Learned estimates of DFT results for materials that may not exist (not simulated directly):

Calculations on Cd4SiS6 (#9) with ML-r²SCAN yield a k²_max (thickness-shear mode) of 4.6 %.